Machine-learning estimates, not calculations

ML-HSE06 predicts that the complex formed by S incorporated on the O sublattice and interstitial Li in Cu$_2$O (dicopper oxide) (Pn$\bar{3}$m) has a complex binding energy (neutral defects, energy cost of separating the pair) of -0.01 eV.
ML-predicted HSE06 gives the complex formed by In incorporated on the Si sublattice and Zn incorporated on the Si sublattice in β-silicon nitride a complex binding energy (($\mathrm{In_{Si}}$-$\mathrm{Zn_{Si}}$)′′′ from $\mathrm{In_{Si}}$′ + $\mathrm{Zn_{Si}}$′′, energy cost of separating the pair) of -1.25 eV.
ML-predicted HSE06 gives the complex formed by Zr incorporated on the Mo sublattice and a vacancy on the S sublattice in 2H-molybdenum(IV) sulfide (P6$_3$/mmc) a complex binding energy (neutral defects, energy cost of separating the pair) of 0.52 eV.
ML-HSE06 predicts that the complex formed by Pd incorporated on the C sublattice and interstitial Li in 4H-silicon carbide has a complex binding energy (E$_F$ = E$_v$ + E$_g$/2, energy cost of separating the pair) of 0.88 eV.
surrogate HSE06 predicts that the complex formed by La incorporated on the Ge sublattice and S incorporated on the O sublattice in rutile germanium oxide has a complex binding energy (($\mathrm{La_{Ge}}$-$\mathrm{S_{O}}$)$^{•••••}$ from $\mathrm{La_{Ge}}^{•}$ + $\mathrm{S_{O}}^{••••}$, energy cost of separating the pair) of 3.09 eV.
estimated HSE06 gives the complex formed by Al incorporated on the Si sublattice and S incorporated on the O sublattice in zircon-type ZrSiO$_4$ a complex binding energy (E$_F$ = E$_v$ + E$_g$/2, energy cost of separating the pair) of 0.06 eV.
ML-HSE06 gives Ta on Hf's site next to interstitial H in HfSiO4 (I41/amd) a complex binding energy (neutral defects, energy cost of separating the pair) of 2.71 eV.
ML-HSE06 gives the complex formed by O incorporated on the N sublattice and Re incorporated on the Al sublattice in w-aluminum nitride a complex binding energy (neutral defects, energy cost of separating the pair) of 2.01 eV.